Estimated by a model fitted to DFT

Within ML-predicted HSE, the Sc_Si–Ti_Hf pair in hafnon (HfSiO4) (remark: shallow levels aren't counted) is found to have a (0/+) charge transition level above the VBM of 0.42 eV. Within estimated HSE, the Ti_Si–Ti_Si pair in 4H-SiC (remark: shallow levels aren't counted) is found to have a (−/0) charge transition level above the VBM of 2.85 eV. F on N's site next to Zr on Ga's site in wurtzite GaN [P63mc] was studied in surrogate HSE (remark: shallow levels aren't counted), where its (+/3+) charge transition level above the VBM equals 1.89 eV. The S_Te–Sn_Zn pair in cubic ZnTe was studied in ML-predicted HSE (remark: shallow levels aren't counted), where its (0/2+) charge transition level above the VBM equals 0.8 eV.